Surrogate-model predictions

formula & method & remark & result \\
\hline
trigonal Ag2F(01-11)/413 MAX phase AlTi4N3(0001) junction & estimated r2SCAN+rVV10 & - & work of separation per unit area 3.89 J m-2 \\
tetragonal HfH2(112)/tetragonal Ba2OTe(001) junction & estimated r2SCAN+rVV10 & this method failed a lab check: work of separation & work of separation per unit area 0.89 J m-2 \\
hexagonal Ru(10-11)/chalcopyrite CaGeN2(110) junction & estimated r2SCAN+rVV10 & this method failed a lab check: work of separation & work of separation per unit area 2.5 J m-2 \\
tetragonal Nb5Ge3(211)/monoclinic HfSe3(10-1) junction & estimated r2SCAN+rVV10 & this method failed a lab check: work of separation & work of separation per unit area 2.13 J m-2 \\
cubic Laves phase NdMg2(110)/face-centered cubic Pb(110) junction & estimated r2SCAN+rVV10 & - & work of separation per unit area 1.62 J m-2 \\
tetragonal Mo2B(001)/tetragonal VNi3(101) junction & estimated r2SCAN+rVV10 & - & work of separation per unit area 5.27 J m-2 \\
Ga(010)/Y2Si2O7(111) & estimated r2SCAN+rVV10 & this method failed a lab check: a work of adhesion's change between two substrates & interface separation energy 0.62 J m-2 \\
body-centered cubic Na(110)/tetragonal CoSn2(100) junction & estimated r2SCAN+rVV10 & - & work of separation per unit area 1.3 J m-2 \\
R-3m As(0001) on P42/m La2Pd2O5(100) & estimated r2SCAN+rVV10 & this method failed a lab check: work of separation & work of separation per unit area 0.63 J m-2 \\
CsCl-type TbMg(100)/tetragonal Zr3Te(100) junction & estimated r2SCAN+rVV10 & - & work of separation per unit area 2.38 J m-2 \\
P-6m2 WC(11-20) on Im-3m W(110) & estimated r2SCAN+rVV10 & - & work of separation per unit area 5.56 J m-2 \\
monoclinic Cu2SiSe3(010)/yellow TlI(001) junction & estimated r2SCAN+rVV10 & - & work of separation per unit area 0.38 J m-2 \\
orthorhombic FeAl3Si2(001)/hexagonal MoC(10-10) junction & estimated r2SCAN+rVV10 & - & work of separation per unit area 3.41 J m-2 \\
tetragonal NbPd3(001)/cubic GaP(100) junction & estimated r2SCAN+rVV10 & this method failed a lab check: work of separation & work of separation per unit area 3.51 J m-2 \\
cubic BaNbO3(100)/L-Mg2NF(001) junction & estimated r2SCAN+rVV10 & this method failed a lab check: work of separation & work of separation per unit area 3.08 J m-2 \\
cubic ZrN(100)/fcc Cu(111) junction & estimated r2SCAN+rVV10 & - & work of separation per unit area 2.39 J m-2 \\
cubic Laves phase HfMo2(100)/B2 NdZn(100) junction & estimated r2SCAN+rVV10 & - & work of separation per unit area 3.93 J m-2 \\
orthorhombic RuAs2(010)/α-B6O(0001) junction & estimated r2SCAN+rVV10 & - & work of separation per unit area 2.68 J m-2 \\
I-43d Cu15Si4(110) on Pm-3m SmRh(110) & estimated r2SCAN+rVV10 & - & work of separation per unit area 2.88 J m-2 \\
I-42d MgGeAs2(110) on R3m BaTiO3(11-20) & estimated r2SCAN+rVV10 & - & work of separation per unit area 1.19 J m-2 \\
orthorhombic FeB(001)/α-W(100) junction & estimated r2SCAN+rVV10 & - & work of separation per unit area 4.58 J m-2 \\
Fm-3m Co(100) on I4/m Nb5Se4(110) & estimated r2SCAN+rVV10 & - & work of separation per unit area 2.19 J m-2 \\
rhombohedral Bi(01-12)/trigonal SiO2(01-11) junction & estimated r2SCAN+rVV10 & this method failed a lab check: work of separation & work of separation per unit area 0.62 J m-2 \\
Pt(111)/WO2(111) & estimated r2SCAN+rVV10 & this method has passed no lab check, and failed one on pairs that react & interface separation energy 2.26 J m-2 \\